## SrZr₀.₂₅Sn₀.₇₅O₃/La₀.₅Y₀.₅LuO₃ (substrate: SrZrO₃(001))
an ML model of a dielectric-dependent hybrid + SOC results
remark: this method failed a lab check
electron barrier from the first layer into the second: 2.35 eV

## LaSc₀.₂₅In₀.₇₅O₃/Sr₀.₅Pb₀.₅Hf₀.₂₅Ti₀.₇₅O₃ (substrate: KTaO₃(001))
an ML model of a dielectric-dependent hybrid + SOC results
remark: this method failed a lab check
electron barrier from the first layer into the second: -2.18 eV

## Ba₀.₅Sr₀.₅ZrO₃/Ca₀.₅Pb₀.₅SnO₃ (substrate: KTaO₃(001))
an ML model of a dielectric-dependent hybrid + SOC results
remark: this method failed a lab check
electron barrier from the first layer into the second: -0.98 eV

## La₀.₅Bi₀.₅ScO₃/YScO₃ (substrate: SrTiO₃(001))
an ML model of a dielectric-dependent hybrid + SOC results
remark: this method failed a lab check
electron barrier from the first layer into the second: 2.20 eV

## LaInO₃/SrHf₀.₅Ti₀.₅O₃ (substrate: SrSnO₃(001))
an ML model of a dielectric-dependent hybrid + SOC results
remark: this method failed a lab check
electron barrier from the first layer into the second: -0.60 eV

## β-Al0.75In0.5Ga0.75O3/β-AlIn0.5Ga0.5O3 on β-AlGaO3(010)
an ML model of a dielectric-dependent hybrid + SOC results
remark: this method failed a lab check
electron barrier from the first layer into the second: 0.08 eV

## β-Al0.75Ga1.25O3/β-Al0.5In0.25Ga1.25O3 on β-Ga2O3(−201)
an ML model of a dielectric-dependent hybrid + SOC results
remark: this method failed a lab check
electron barrier from the first layer into the second: -0.30 eV

## YScO3/SrTiO3 on Ba0.5Pb0.5TiO3(001)
an ML model of a dielectric-dependent hybrid + SOC results
remark: this method failed a lab check
electron barrier from the first layer into the second: -2.97 eV

## β-(Al₀.₃₇₅Ga₀.₆₂₅)₂O₃/β-AlGaO₃ (substrate: β-Al₁.₅In₀.₅O₃(2̄01))
an ML model of a dielectric-dependent hybrid + SOC results
remark: this method failed a lab check
electron barrier from the first layer into the second: 0.26 eV

## β-Al₀.₂₅In₀.₂₅Ga₁.₅O₃/β-(Al₀.₃₇₅Ga₀.₆₂₅)₂O₃ (substrate: β-In₀.₂₅Ga₁.₇₅O₃(001))
an ML model of a dielectric-dependent hybrid + SOC results
remark: this method failed a lab check
electron barrier from the first layer into the second: 0.55 eV

## CaSnO₃/SrHfO₃ (substrate: SrTiO₃(001))
an ML model of a dielectric-dependent hybrid + SOC results
remark: this method failed a lab check
electron barrier from the first layer into the second: 1.59 eV

## SrZrO₃/K₀.₅Na₀.₅Ta₀.₅Nb₀.₅O₃ (substrate: GdGaO₃(001))
an ML model of a dielectric-dependent hybrid + SOC results
remark: this method failed a lab check
electron barrier from the first layer into the second: -2.13 eV

## Ba₀.₅Ca₀.₅Hf₀.₂₅Ti₀.₇₅O₃/LaSc₀.₇₅In₀.₂₅O₃ (substrate: K₀.₅Ag₀.₅NbO₃(001))
an ML model of a dielectric-dependent hybrid + SOC results
remark: this method failed a lab check
electron barrier from the first layer into the second: 2.99 eV

## LaAl₀.₅Lu₀.₅O₃/YIn₀.₅Lu₀.₅O₃ (substrate: LaAl₀.₅Sc₀.₅O₃(001))
an ML model of a dielectric-dependent hybrid + SOC results
remark: this method failed a lab check
electron barrier from the first layer into the second: -0.70 eV

## NaTaO3/K0.5Ag0.5Nb0.75Sb0.25O3 on K0.5Ag0.5TaO3(001)
an ML model of a dielectric-dependent hybrid + SOC results
remark: this method failed a lab check
electron barrier from the first layer into the second: -0.89 eV

## CaSnO3/K0.5Na0.5TaO3 on BaTiO3(001)
an ML model of a dielectric-dependent hybrid + SOC results
remark: this method failed a lab check
electron barrier from the first layer into the second: -0.36 eV